Rough figures, taken from calculations and perturbed at random

| Formula | Symmetry | Case | Theory | Remark | Result |
|---|---|---|---|---|---|
| HfO$_2$ (hafnium dioxide) | Pca2$_1$ | N replacing O adjacent to F replacing O | approximate DFT-HSE06 | - | (4+/2+) level's depth below the conduction band minimum 4.02 eV |
| SiC | P63mc | Au migration by the interstitial mechanism, 4H, charge -1 | approximate DFT-r2SCAN | - | migration energy in the (0 0 1) plane 1.44 eV |
| α-quartz silicon dioxide | P3$_2$21 | Ga replacing Si adjacent to C replacing Si | approximate DFT-HSE06 | - | E$_b$ (C$_{\mathrm{Si}}$ (q = 0) + Ga$_{\mathrm{Si}}$ (q = -1) ⇌ (C$_{\mathrm{Si}}$-Ga$_{\mathrm{Si}}$) (q = -1), positive means attraction) 0.79 eV |
| BN | F-43m | C on B's site next to O on N's site | approximate DFT-HSE06 | - | E$_b$ (C$_{\mathrm{B}}$ (q = -1) + O$_{\mathrm{N}}$ (q = +1) ⇌ (C$_{\mathrm{B}}$-O$_{\mathrm{N}}$) (q = 0), positive means attraction) 3.32 eV |
| bulk 2H-tungsten diselenide | P6$_3$/mmc | Au hopping between interstitial positions, charge state +1 | approximate DFT-r2SCAN | r2SCAN's barrier changed by -0.12 eV from the smaller supercell to the larger, so it may not be converged in the cell's size | migration energy in the (0 0 1) plane 0.37 eV |
| alpha-aluminium oxide | R$\bar{3}$c | vacancy on the Al sublattice adjacent to Ga replacing Al | approximate DFT-HSE06 | Ga_Al–v_Al(+1) can rearrange into a lower defect; Ga_Al–v_Al can rearrange into a lower defect | (+/0) level relative to the valence band maximum 0.98 eV |
| wurtzite GaN | P63mc | As on N's site next to Mn on Ga's site | approximate DFT-HSE06 | - | (0/−) level's depth below the conduction band minimum 0.76 eV |
| rhombohedral perovskite lanthanum aluminum oxide | - | Sr replacing La adjacent to Ca replacing La | approximate DFT-HSE06 | - | (+/0) level relative to the valence band maximum 0.39 eV |
| rutile germanium oxide | P4$_2$/mnm | Sb replacing Ge adjacent to As replacing Ge | approximate DFT-HSE06 | - | E$_b$ (E$_F$ = E$_v$ + E$_g$/2, positive means attraction) -0.17 eV |
| bixbyite yttrium(III) oxide | Ia$\bar{3}$ | Zr hopping between interstitial positions, charge state +4 | approximate DFT-HSE06 | r2SCAN's barrier changed by -0.51 eV from the smaller supercell to the larger, so it may not be converged in the cell's size; In r2SCAN a form with the displaced host atom further from the guest, or the host further rearranged, lies up to 0.5 eV below the lowest compact form | 3D migration energy barrier E$_m$ 1.26 eV |
| m-zirconium oxide | - | F interstitial defect adjacent to Cl replacing O | approximate DFT-HSE06 | F_i(+1) can rearrange into a lower defect; F_i can rearrange into a lower defect | E$_b$ (Cl$_{\mathrm{O}}$ (q = +1) + F$_{\mathrm{i}}$ (q = +1) ⇌ (Cl$_{\mathrm{O}}$-F$_{\mathrm{i}}$) (q = +2), positive means attraction) 2.22 eV |
| bixbyite indium sesquioxide | Ia$\bar{3}$ | N hopping between interstitial positions, charge state +3 | approximate DFT-HSE06 | - | 3D migration energy barrier E$_m$ 0.64 eV |
| diamond-cubic germanium | Fd$\bar{3}$m | N hopping between interstitial positions, charge state +1 | approximate DFT-r2SCAN | The final single points moved r2SCAN's barrier by -0.13 eV, so it depends on the k-points, or on which electronic state a run finds | 3D migration energy barrier E$_m$ 0.41 eV |
| hexagonal lanthanum(III) oxide | P$\bar{3}$m1 | Hf replacing La adjacent to Ge replacing La | approximate DFT-HSE06 | - | E$_b$ (Fermi level at the host's own trapped hole's level, positive means attraction) 0.12 eV |
| beta-Ga2O3 | C2/m | Cl on O's site next to Mg on Ga's site | approximate DFT-HSE06 | - | E$_b$ (Cl$_{\mathrm{O}}$ (q = +1) + Mg$_{\mathrm{Ga}}$ (q = 0) ⇌ (Cl$_{\mathrm{O}}$-Mg$_{\mathrm{Ga}}$) (q = +1), positive means attraction) 0.36 eV |
| zinc-blende SiGe | F-43m | P on Ge's site next to Sn on Ge's site, an ordered alloy | approximate DFT-HSE06 | P_Ge–Sn_Ge(+1) can rearrange into a lower defect; Sn_Ge(0) can rearrange into a lower defect | E$_b$ (neutral pair from neutral constituents, positive means attraction) -0.59 eV |
| tetragonal strontium titanium oxide | I4/mcm | Al hopping between interstitial positions, charge state +3 | approximate DFT-HSE06 | - | 3D migration energy barrier E$_m$ 1.25 eV |
| 2H-tungsten disulphide | - | O replacing S adjacent to Mo replacing W | approximate DFT-HSE06 | - | E$_b$ (Mo$_{\mathrm{W}}$ (q = 0) + O$_{\mathrm{S}}$ (q = 0) ⇌ (Mo$_{\mathrm{W}}$-O$_{\mathrm{S}}$) (q = 0), positive means attraction) 0.06 eV |
| Cu$_2$O (dicopper oxide) | Pn$\bar{3}$m | H interstitial defect adjacent to a H interstitial defect | approximate DFT-HSE06 | the host may rearrange around H_i–H_i(-2); the host may rearrange around H_i(-1) | E$_b$ (n-type limit, E$_F$ = E$_c$, positive means attraction) 0.57 eV |
| diamond cubic silicon | - | Si interstitial adjacent to Bi at a substitutional site | approximate DFT-HSE06 | - | (+/0) level relative to the valence band maximum 1.05 eV |
| hafnon (hafnium orthosilicate) | - | B replacing Si adjacent to Al replacing Si | approximate DFT-HSE06 | Al_Si–B_Si can rearrange into a lower defect | (0/−) level relative to the valence band maximum 1.01 eV |
| orthorhombic disilicon dinitride oxide | Cmc2$_1$ | Zn hopping between interstitial positions, charge state +2 | approximate DFT-HSE06 | - | migration energy barrier along the [0 0 1] direction 0.85 eV |
| cubic diamond (carbon) | - | H interstitial defect | approximate DFT-HSE06 | - | (0/−) level relative to the valence band maximum 4.06 eV |
| zinc blende cadmium telluride | F$\bar{4}$3m | In–vacancy pair moving on the Cd sublattice, charge state -1 | approximate DFT-r2SCAN | - | 3D migration energy barrier E$_m$ 1.22 eV |
| beta-silicon nitride | - | H interstitial defect adjacent to C replacing N | approximate DFT-HSE06 | - | E$_b$ (p-type limit, E$_F$ = E$_v$, positive means attraction) -0.66 eV |
| InGaZnO4 | P2/m | Si on Ga's site next to Sn on Ga's site, an ordered alloy | approximate DFT-HSE06 | - | E$_b$ (neutral pair from neutral constituents, positive means attraction) -0.54 eV |
| CuAu-I ordered InGaAs$_2$ | P$\bar{4}$m2 | H interstitial defect adjacent to C replacing As, ordered arrangement of the alloy atoms | approximate DFT-HSE06 | - | E$_b$ (C$_{\mathrm{As}}$ (q = -1) + H$_{\mathrm{i}}$ (q = +1) ⇌ (C$_{\mathrm{As}}$-H$_{\mathrm{i}}$) (q = 0), positive means attraction) 1.53 eV |